| crystal | symmetry | method | ion-clamped dielectric constant |
|---|---|---|---|
| zircon-type terbium arsenate | - | ML-r²SCAN | 3.35 |
| hexagonal Ca3IrC3N3 | P63/m | ML-r²SCAN | 5.71 |